Approximate values: calculated results with some random noise added.

Approximate r2SCAN with HSE06 band edges predicts the n-type barrier height for Ti3Rh5/6H-SiC(000-1) (remark: this method failed its lab check) to be 1.22 eV.
The predicted p-type barrier height for R32 Ni3Se2(10-11) on R-3c InF3(11-20) (remark: this method failed a lab check: a barrier's change between two metals on one substrate), using approximate r2SCAN+rVV10 with HSE06 band edges, is 5.70 eV.
For a nearest-neighbor V_Cu–H_i pair in cuprite red copper oxide, the approximate HSE06 E_bind (> 0 is attractive) for V_Cu⁻¹ + H_i⁺¹ → (V_Cu-H_i)⁰ is about 2.6 eV.
The valence band offset (Al0.9375Ga0.0625N relative to Al0.625Ga0.375N) that approximate HSE06 with spin–orbit coupling assigns to AlxGa1−xN (x = 0.9375)/AlxGa1−xN (x = 0.625) on a (0001) GaN substrate (remark: this method failed a lab check: barrier for holes) is -0.3 eV.
We consider As substituting for Ge or Si at the Si0.5Ge0.5/Si(111) heterointerface (areal density 1.95 × 10¹⁴ cm⁻²) (remark: the alloy is an ordered stand-in), for which the approximate HSE06 interfacial segregation energy relative to bulk Si0.5Ge0.5 is -0.1 eV.
The predicted valence band offset (Al0.375Ga0.625As relative to In0.375Al0.25Ga0.375P) for AlxGa1−xAs (x = 0.375)/In0.375Al0.25Ga0.375P on a (001) GaAs substrate, using approximate HSE06 with spin–orbit coupling, is 0.3 eV.
If you need the change in electron barrier height (ΔΦ_B,n) for Si-site In at the junction of amorphous Ti0.50Si0.50 with Si (sample no. 19, layer 2, site no. 4, local environment: 1 Ti, 4 Si), approximate r2SCAN (Ansatz, unrelaxed) gives 0.23 eV.
System: substitutional Sb on Ge site 3 of plane 4, with 1 Ge and 3 Si nearest neighbors, in sample 4 of an amorphous Ti0.50(Si,Ge)0.50 contact to Si0.5Ge0.5; functional: approximate r2SCAN (VASP, relaxed, force limit: 0.01, spin orbit: False); change in electron barrier height (ΔΦ_B,n): about -0.52 eV.
